Rough figures, taken from calculations and perturbed at random.

Density functional theory with approximate DFT-r2SCAN puts the E$_{bind}$ (positive = bound) for (Au$_\text{Si}$-Te$_\text{Si}$) (q = -1) from Au$_\text{Si}$ (q = -1) + Te$_\text{Si}$ (q = 0) for a pair made of a substitutional Au atom and a substitutional Te atom (Au$_\text{Si}$–Te$_\text{Si}$) in diamond cubic Si at 1.9 eV.
If you need the E$_{bind}$ (positive = bound) for (F$_\text{S}$-F$_\text{S}$) (q = -1) from F$_\text{S}$ (q = -1) + F$_\text{S}$ (q = 0) for a pair made of F on the S site and F on the S site (F$_\text{S}$–F$_\text{S}$) in molybdenite (MoS$_2$) (P6$_3$/mmc, #194), approximate DFT-r2SCAN gives 0.3 eV.
The table lists the approximate DFT-r2SCAN three-dimensional diffusion barrier (upper limit) for Pt diffusing interstitially in rhombohedral LiTaO$_3$ (neutral) as 0.82 eV.
The approximate r²SCAN+rVV10 number for the work of separation of a film of MoB (001) on MgTa$_2$O$_6$ (100) (remark: this method failed a lab check: work of separation) is about 1.6 J/m2.
Approximate DFT-r2SCAN | Be-doped Ta at 650 K | segregation energy at the most favorable site | -2.8 eV
